formula & space group & functional & maximum longitudinal piezoelectric voltage coefficient g_33* [mV m/N] \\
\hline
Sr4Ta6Se19 & No. 197 & ML-r²SCAN & 113 \\
Mn3GaRhO6 & R3m & ML-r²SCAN & 18 \\
CaAg2ZrS4 & I-42m & ML-r²SCAN & 222 \\
Ag2SnTeO6 & No. 34 & ML-r²SCAN & 31 \\
SrBe2Si2O7 & Pmn21 & ML-r²SCAN & 55 \\
Pr2Be2ThO7 & No. 113 & ML-r²SCAN & 16 \\
Ga2GeTe & No. 122 & ML-r2SCAN+rVV10 and r2SCAN & 32 \\
Sr3Fe3NbTi2O14 & No. 81 & ML-r2SCAN+U and HSE06 & 39 \\
BaLuGeH & No. 156 & ML-r²SCAN & 36 \\
Sr2MnHfSe5 & No. 36 & ML-r²SCAN & 112 \\
ZnScAlS4 & No. 82 & ML-r²SCAN & 55 \\
InHfPSe6 & No. 1 & ML-r²SCAN & 95 \\
BiNbO4 & Pnc2 & ML-r²SCAN & 107 \\
Se2Cr2O7 & No. 1 & ML-r2SCAN+U and HSE06 & 153 \\
Y3AlVS7 & No. 173 & ML-r2SCAN and HSE06 & 66 \\
TeHI3 & No. 31 & ML-r2SCAN+rVV10 and r2SCAN & 203 \\